Learned estimates of DFT results

[ML-r2SCAN+rVV10 with HSE06 band edges] monolayer PbI2 on Ag(110) (remark: this method failed a lab check): n-type barrier height = -0.26 eV